Neural-network predictions for possibly hypothetical materials.

ML-r²SCAN gives LaPd3 (space group I4/mmm, No. 139) a square root of the mean-square Fermi velocity of 6.9 ×10⁵ m/s.
ML-r2SCAN+rVV10 predicts that Co(0001) on top of PdSi(111) (MnP type) (remark: this method failed a lab check) has a Young's contact angle of 71 degrees.